Estimates, from a fitted model

For each compound: ML-estimated Debye temperature [K]; ML-estimated bulk modulus [gigapascals]
B<sub>1.58</sub>Mg<sub>1.42</sub> | 781 100
Ta<sub>3</sub>Se<sub>16</sub>Pd<sub>7</sub> | 170 28.1
Pb<sub>0.0097</sub>Tm<sub>0.0003</sub>Bi<sub>0.29</sub>Sb<sub>1.7</sub>Te<sub>3</sub> | 165 38.0
GdBe<sub>5</sub> | 586 94
Ta4VRu5 | 306 259
Dy0.95Lu0.05MgAg | 206 59
PtP | 266 186
Ni<sub>5</sub>Ti | 445 197
Ca3Mg5Ge4 | 425 53
SrIrPb | 172 71
Mg<sub>3</sub>Sb<sub>0.4477</sub>Ge<sub>0.0498</sub>Bi<sub>1.4925</sub>Te<sub>0.01</sub> | 184 41.5
Ta<sub>5</sub>NiSn<sub>2</sub> | 279 187
Ca<sub>3</sub>C<sub>4</sub>Si<sub>4</sub> | 580 93
LaRhFe4Si2 (P4/mmm) | 376 132
Ca<sub>2</sub>Si<sub>5</sub>Ir<sub>3</sub> | 330 146
ErB2C | 566 164